Ba16Mn7PdF56 in P-1 was studied in ML-r²SCAN+U, where its modulus of elasticity in shear equals 23 GPa. Within ML-HSE06 on a learned potential's paths, Y hopping between interstitial positions in YV3O9 in P21/m (ion charge: 3, path: the easiest) is found to have a diffusion energy barrier of 2.1 eV. The (001) facet of In2ON in I41/amd was studied in ML-DFT-PBEsol, where its E_surf equals 0.6 J/m^2. Within ML-r²SCAN with HSE06's shift, amorphous As60Sb10Se30 (remark: a learned potential made the glass; this method failed a lab check) is found to have an estimated Tauc optical gap of 1.0 eV. the AuZr/HfO2 interface, with 2 interfacial O atoms per nm² was studied in ML-DFT-r2SCAN (remark: a learned potential made the glass), where its rigid work of separation equals 3.6 J/m^2. TiAl15CrSi2C12 in P4/n was studied in ML-DFT-r2SCAN, where its modulus of elasticity in shear equals 115 GPa. Within ML-r²SCAN+U, the (331) facet of MgRh2O4 in Fd-3m is found to have an E_surf of 2.0 J/m^2. Within an ML model of the study of a defect (r²SCAN, against HSE06's band edges), Al on Si's site in Si in Fd-3m (remark: further charges may be stable) is found to have a defect formation energy E_f (EF at midgap, most favorable chemical potentials) of 0.8 eV. Within ML-DFT-r2SCAN, ZnSeO4 in Pnma (remark: without LO-TO splitting) is found to have a highest phonon wavenumber at q = 0 (without LO–TO splitting) of 941 cm⁻¹. Within ML-r²SCAN+rVV10 with HSE06 band edges, P63mc KSnAs(10-10) on P-4m2 InGaSb2(001) [zincblende (100)], fit 2 is found to have a VBM of KSnAs relative to InGaSb2 of 0.2 eV. Y2SnS in I41/amd was studied in ML-DFT-r2SCAN, where its estimated band gap Eg equals 0.0 eV. cubic ZrN(100) on top of cubic Pd13Te3(111) was studied in ML-r²SCAN+rVV10 (remark: this method failed a lab check), where its work of separation (WoS) equals 2.9 J/m^2.